Surrogate-model predictions for materials that may not exist (not simulated directly)

an ML model of the study of a defect (r2SCAN+rVV10, against HSE06's band edges) gives a Rb_i center in Er2CdTe4 (Fd-3m, no. 227) (remark: further charges may be stable) a ΔHf of the defect at EF = E_VBM + Eg/2 in its most favorable growth limit of 1.2 eV.
ML-r2SCAN with HSE06 band edges gives a Si_P center in AlPO4 (P3_121, no. 152) (in the growth environment that most promotes this defect) (remark: further charges may be stable) a ΔHf (EF = E_VBM + Eg/2) of 0.7 eV.
ML-r2SCAN with HSE06 band edges gives N on O's site in MgAl2O4 (Cmcm) (in the growth that favours it most) (remark: further charges may be stable) a ΔHf (EF = E_VBM + Eg/2) of 0.9 eV.
ML-r2SCAN with HSE06 band edges predicts that a C_N center in Li8N2Te (I4_1md, no. 109) (in the growth environment that most promotes this defect) (remark: further charges may be stable) has a ΔHf (EF = E_VBM + Eg/2) of 2.0 eV.
ML-r2SCAN+rVV10 with HSE06 band edges predicts that a Ge_i center in Ge7Se8 (Amm2, no. 38) (in the growth environment that most promotes this defect) (remark: further charges may be stable) has a ΔHf (EF = E_VBM + Eg/2) of 1.4 eV.
an ML model of the study of a defect (r2SCAN+rVV10, against HSE06's band edges) predicts that an Al_Si center in Ce4Si3S12 (R3c, no. 161) (remark: further charges may be stable) has a ΔHf of the defect at EF = E_VBM + Eg/2 in its most favorable growth limit of 0.2 eV.
ML-r2SCAN with HSE06 band edges gives a V_K center in KHg2BS4 (Pmn2_1, no. 31) (in the growth environment that most promotes this defect) (remark: further charges may be stable) a ΔHf (EF = E_VBM + Eg/2) of 0.4 eV.
ML-r2SCAN with HSE06 band edges predicts that interstitial O in Ba3W2O9 (R-3c) (in the growth that favours it most) (remark: further charges may be stable) has a ΔHf (EF = E_VBM + Eg/2) of 2.5 eV.
ML-r2SCAN+rVV10 with HSE06 band edges gives Be vacancy in BeSbP (C2) (in the growth that favours it most) (remark: further charges may be stable) a ΔHf (EF = E_VBM + Eg/2) of 1.8 eV.
ML-r2SCAN+rVV10 with HSE06 band edges predicts that a Cl_S center in AgInTeS (Cc, no. 9) (in the growth environment that most promotes this defect) (remark: further charges may be stable) has a ΔHf (EF = E_VBM + Eg/2) of 0.7 eV.
ML-r2SCAN+rVV10 with HSE06 band edges gives a Mg_Zn center in ordered Mg0.5Zn0.5Se (P-4m2, no. 115) (in the growth environment that most promotes this defect) (remark: further charges may be stable) a ΔHf (EF = E_VBM + Eg/2) of 0.0 eV.
ML-r2SCAN with HSE06 band edges gives a Mg_Cu center in CuZn2InS4 (I-42m, no. 121) (in the growth environment that most promotes this defect) (remark: further charges may be stable) a ΔHf (EF = E_VBM + Eg/2) of 0.2 eV.